compound, symmetry, functional, Abbe value
Ba3Cd2(BO3)3F, Pnma, ML-r2SCAN shifted to the HSE06 gap, 53.0
Fr3La(AsO4)2, P-3m1, ML-r2SCAN shifted to the HSE06 gap, 48.5
CuMgV4O12, C2, ML-r2SCAN+U shifted to the HSE06 gap, 23.8
SrNiTi2O6, C2/c, ML-r2SCAN+U shifted to the HSE06 gap, 30.7